Learned estimates of DFT results for possibly hypothetical materials (not first-principles results):

Calculations on AgGaSnS4 (space group Cc) with ML-HSE06, on the structure from r2SCAN yield an ε<sub>∞</sub> (HSE06) of 5.49.

With ML-r²SCAN, we obtain for a neutral missing gallium atom (Va<sub>Ga</sub>) in orthorhombic V<sub>2</sub>Mn<sub>3</sub>Ga (space group Cmmm) (Ga-rich chemical potentials) an E<sub>f</sub> of 2.66 eV.

Calculations on a Ti<sub>2</sub>GaC (0001) (P6<sub>3</sub>/mmc)/Y<sub>2</sub>Ti<sub>2</sub>O<sub>7</sub> (110) (Fd-3m) Schottky contact with ML-r2SCAN+rVV10 with HSE06 band edges (remark: this method failed a lab check) yield an electron Schottky barrier of 0.45 eV.

With ML-r²SCAN, we obtain for Ta11CrSb3Au5 (space group Pmc21) a shear modulus of elasticity of 62 GPa.

With ML-r²SCAN, we obtain for an Y<sub>5</sub>Si<sub>3</sub> contact to GaP (100) an energy per unit interface area of -0.86 J m⁻².

With ML-HSE06, we obtain for the (001) surface of RbCdZrF7 (space group Cmcm) (from the bulk band edges) a valence band maximum below the vacuum level of 9.92 eV.

Calculations on orthorhombic SrYPt<sub>10</sub> (space group Pmmm) with ML-r²SCAN yield a formation energy per atom of -0.68 eV/atom.

With ML-r2SCAN with HSE06 band edges, we obtain for antisite zinc on the gallium sublattice (Zn<sub>Ga</sub>) in tetragonal LiZn<sub>2</sub>GaSe<sub>4</sub> (space group I-42m) (optimal growth conditions for forming the defect) (remark: further charges may be stable) a formation energy (E<sub>F</sub> = E<sub>g</sub>/2) of 0.08 eV.

With ML-r²SCAN, we obtain for rhombohedral Sc<sub>2</sub>Al<sub>2</sub>ZnFe<sub>6</sub>Pd<sub>9</sub> (space group R-3m) an ω<sub>p</sub> of 4.01 eV.

Calculations on the Cu<sub>2</sub>O (110) (Pn-3m)/BaMg<sub>2</sub>Sb<sub>2</sub> (0001) (P-3m1) interface, lattice match 2 with ML-r2SCAN+rVV10 (remark: this method failed a lab check) yield a separation work of 1.85 J m⁻².

With ML-r²SCAN, we obtain for tetragonal Ti<sub>2</sub>HfO<sub>6</sub> (space group P4<sub>2</sub>/mnm) an ion-clamped dielectric constant (r²SCAN) of 5.95.

With ML-r²SCAN, we obtain for monoclinic Ag<sub>3</sub>Pt<sub>3</sub>Au<sub>2</sub> (space group C2/m) an ω<sub>p</sub> of 5.28 eV.

With ML-r²SCAN, we obtain for monoclinic Zr<sub>21</sub>Sc<sub>33</sub>TeS<sub>7</sub> (space group P2/m) a r2SCAN plasma frequency of 1.51 eV.

With an ML model of the study of adsorption in HSE06 (starting from r2SCAN's structures), we obtain for the (0001) facet of trigonal Na<sub>2</sub>BeGeAs<sub>2</sub> (space group P3m1) an E<sub>ads</sub> of CO (HSE06) of -0.24 eV.

Calculations on the GaSb–GaSb<sub>0.8125</sub>As<sub>0.1875</sub> heterointerface, (110) orientation, at the in-plane lattice constant of InP with ML-HSE06 + SOC (remark: this method failed a lab check) yield a band offset CBM(GaAs<sub>0.1875</sub>Sb<sub>0.8125</sub>) − CBM(GaSb) of -0.03 eV.

Calculations on a-Si<sub>23</sub>Ga<sub>11</sub>Ge<sub>10</sub>Te<sub>56</sub> with ML-r2SCAN+D3 (remark: a learned potential made the glass) yield an energy of formation of -0.04 eV/atom.